Estimated by a model fitted to DFT

gallium(III) nitride, C replacing N adjacent to La replacing Ga; estimated hybrid DFT (HSE06); E_b (isolated defects minus complex) for neutral pair from neutral constituents: 0.41 eV